# Properties predicted by machine learning for real and hypothetical materials (not simulated directly)

ML-hybrid DFT (HSE06) predicts that a silicon vacancy defect in CuSiS (Pnma) (remark: further charges may be stable) has a transition level above valence band (0/-1) of 0.44 eV.
ML-DFT (r2SCAN) gives the Bi3Co/a-ZrO2 interface (remark: a learned potential made the glass; this method failed a lab check) an effective work function of 4.37 eV.
ML-r2SCAN+rVV10 predicts that C11H11Cl2Mg3O3 (P-1) has a mean electron mass of 6.7 electron masses.
ML-DFT-PBEsol predicts that a (001)-oriented Ti7Sc7Ce7Si7B12 surface (P-4m2) has a work function of 2.71 eV.
ML-DFT (r2SCAN) predicts that Ag3SbHfO5 (C2/c) has a predicted band gap of 1.21 eV.
ML-DFT (r2SCAN) gives Li6Mn3Te4Se2 (I-43m) (temperature: 300) a mean lattice thermal conductivity with one isotope of each element at 300 K by the Boltzmann equation in r2SCAN of 3.9 W/(m K).
ML-DFT (r2SCAN) gives Bi solute in Pd at 450 K a free energy of segregation to grain boundaries of -0.44 eV.
ML-HSE06+SOC gives a Hg0.1875Zn0.8125S0.8125Te0.1875/InP heterostructure, (001) orientation, at the in-plane lattice constant of ZnSe0.5Te0.5 (remark: this method failed a lab check) a hole barrier from the first layer into the second of -0.12 eV.